Surrogate-model predictions

surrogate HSE run on monoclinic ZrO2 (P21/c), Fe on Zr's site next to a vacancy of Zr (remark: shallow levels aren't counted) finished: (5-/6-) CTL above the VBM = 4.12 eV
ML-HSE run on m-hafnium oxide, F-Mn pair (F_O–Mnᵢ) finished: complex binding energy for neutral pair from neutral constituents (positive means attraction) = 1.62 eV
ML-predicted HSE run on B4 zinc oxide, Hf-Cl pair (Hf_Zn–Clᵢ) finished: complex binding energy for Hf_Zn²⁺ + Clᵢ⁺ + e⁻ → (Hf_Zn-Clᵢ)²⁺ (positive means attraction) = -0.74 eV
ML-predicted HSE run on alpha-quartz SiO2 (P3221), Y on Si's site next to a vacancy of Si finished: complex binding energy for Fermi level in the middle of the gap (positive means attraction) = 3.12 eV
ML-estimated HSE run on h-boron nitride (No. 194), I-N pair (I_N–Nᵢ) finished: complex binding energy for I_N²⁺ + Nᵢ⁻ → (I_N-Nᵢ)⁺ (positive means attraction) = 3.76 eV
ML-HSE run on monoclinic ordered Hf₀.₅Zr₀.₅O₂ (No. 7), Ca-Sr pair (CaZr–SrHf), modeled as an ordered alloy (remark: shallow levels aren't counted) finished: (0/2-) CTL above the VBM = 1.31 eV
estimated HSE run on anatase TiO2 (I41/amd), C on Ti's site next to F on O's site finished: complex binding energy for Fermi level at the host's own trapped hole's level (positive means attraction) = 0.32 eV
ML-HSE run on c-silicon, Sr-Co pair (Sr_Si–Coᵢ) finished: complex binding energy for Fermi level at the valence band maximum (positive means attraction) = 0.38 eV
estimated HSE run on beta-Ga2O3 (C2/m), Fe on Ga's site next to Nb on Ga's site (remark: shallow levels aren't counted) finished: (2+/+) CTL above the VBM = 2.62 eV
estimated HSE run on 4H-silicon carbide, Cl-Co pair (Cl_C–Coᵢ) finished: complex binding energy for Cl_C⁻ + Coᵢ⁰ → (Cl_C-Coᵢ)⁻ (positive means attraction) = 1.2 eV
estimated HSE run on monoclinic IGZO (No. 10), Mg-H pair (Mg_Ga–Hᵢ), modeled as an ordered alloy finished: complex binding energy for neutral pair from neutral constituents (positive means attraction) = 3.2 eV
ML-HSE run on zinc-blende indium phosphide (No. 216), Ge-Ni pair (GeIn–NiIn) finished: complex binding energy for Ge_In⁺ + Ni_In⁰ → (Ge_In-Ni_In)⁺ (positive means attraction) = 0.01 eV
estimated HSE run on alpha-alumina, Ag-Li pair (AgAl–LiAl) finished: complex binding energy for Ag_Al⁰ + Li_Al⁺ → (Ag_Al-Li_Al)⁺ (positive means attraction) = 0.92 eV
ML-estimated HSE run on wurtzite AlN (P63mc), Ga on Al's site next to Mn on Al's site finished: complex binding energy for Fermi level in the middle of the gap (positive means attraction) = -0.04 eV
surrogate HSE run on beta-Si3N4 (P63/m), Al on Si's site next to Al on Si's site (remark: shallow levels aren't counted) finished: (+/0) CTL above the VBM = 0.02 eV
surrogate r²SCAN run on tetragonal strontium titanate (No. 140), Seᵢ diffusion, tetragonal, q = +6 finished: migration barrier = 2.94 eV
ML-HSE run on GaAs (F-43m), vanadium migration by the interstitial mechanism, zinc-blende, charge 0 finished: migration barrier = 1.26 eV
surrogate r²SCAN run on tetragonal hafnium silicate (No. 141), diffusion of the As_O-v_O complex, zircon-type, q = +1 finished: migration barrier = 2.74 eV
ML-predicted r²SCAN run on cubic germanium (No. 227), Cᵢ diffusion, diamond-cubic, q = +2 finished: migration barrier = 0.5 eV
estimated HSE run on cubic indium oxide, Si-Be pair (Si_O–Beᵢ) (remark: shallow levels aren't counted) finished: (+/0) CTL above the VBM = 2.45 eV
ML-HSE run on 2H-molybdenum disulfide, Be-Zr pair (BeMo–ZrMo) finished: complex binding energy for Be_Mo⁰ + Zr_Mo²⁻ + h⁺ → (Be_Mo-Zr_Mo)⁻ (positive means attraction) = 1.02 eV